{"formula": "Ni2 O7 Y2", "sg": "#227", "xc": "ML-r2SCAN+U", "electronic permittivity": 10.2}
{"formula": "Hg3 S4 Zn1", "sg": "#11", "xc": "ML-DFT-r2SCAN", "electronic permittivity by r2SCAN": 8.4}
{"formula": "K2 N4 W1 Zr1", "sg": "#82", "xc": "ML-DFT-r2SCAN", "electronic permittivity by r2SCAN": 5.21}
{"formula": "Al1 Se2", "sg": "#12", "xc": "ML-DFT-r2SCAN", "electronic permittivity by r2SCAN": 6.77}
{"formula": "Fe1 Li1 O6 Ti2", "sg": "#146", "xc": "ML-DFT-HSE06", "electronic permittivity": 5.13}
{"formula": "Ag2 Ge1 K2 S4", "sg": "#70", "xc": "ML-DFT-r2SCAN", "electronic permittivity": 4.65}
{"formula": "As2 Mo6 Re1 Tc1 Te14", "sg": "#8", "xc": "ML-DFT-r2SCAN", "electronic permittivity by r2SCAN": 16.1}
{"formula": "Bi2 Hg1 Se12 Y4 Zn2", "sg": "#164", "xc": "ML-DFT-HSE06", "electronic permittivity": 7.78}
{"formula": "Zn7CoTeSe7", "sg": "P-1", "xc": "ML-DFT-r2SCAN", "electronic permittivity": 6.97}
{"formula": "thallium(I) arsenate (Tl3AsO4)", "sg": "#173", "xc": "ML-DFT-HSE06", "electronic permittivity": 4.18}
{"formula": "yttrium oxyfluoride (YOF)", "sg": "#129", "xc": "ML-DFT-r2SCAN", "electronic permittivity": 3.25}
{"formula": "Au6 Rb4 S5", "sg": "#157", "xc": "ML-DFT-HSE06", "electronic permittivity": 4.27}
{"formula": "Mg2SiO4", "sg": "Pmma", "xc": "ML-DFT-r2SCAN", "electronic permittivity by r2SCAN": 2.78}
{"formula": "K4 O5 Te1", "sg": "#2", "xc": "ML-r2SCANh", "electronic permittivity": 2.70}
{"formula": "Mg2 Mn3 O8", "sg": "#186", "xc": "ML-DFT-r2SCAN", "electronic permittivity by r2SCAN": 5.42}
{"formula": "Y11CuGa20O48", "sg": "C2", "xc": "ML-DFT-HSE06", "electronic permittivity": 3.89}
{"formula": "Fr1 Nd1 O2", "sg": "#194", "xc": "ML-DFT-r2SCAN", "electronic permittivity": 4.10}
{"formula": "Al1 Co8 Fe7 O48 Y16", "sg": "#148", "xc": "ML-r2SCAN+U and HSE06", "electronic permittivity": 4.94}
{"formula": "Ca3Al8MoO16", "sg": "P1", "xc": "ML-DFT-HSE06", "electronic permittivity": 3.05}
{"formula": "Al2 Ca1 Ge1 N4", "sg": "#111", "xc": "ML-DFT-r2SCAN", "electronic permittivity by r2SCAN": 4.78}
{"formula": "monazite lanthanum phosphate", "xc": "ML-DFT-HSE06", "electronic permittivity": 3.19}
{"formula": "Gd2 O15 W4", "sg": "#14", "xc": "ML-DFT-HSE06", "electronic permittivity": 3.10}
{"formula": "Mo2 Nb1 O6", "sg": "#156", "xc": "ML-r2SCAN+U and HSE06", "electronic permittivity": 6.93}
{"formula": "Ag3 Al3 Cd4 Te12 Zn2", "sg": "#43", "xc": "ML-DFT-r2SCAN", "electronic permittivity by r2SCAN": 7.76}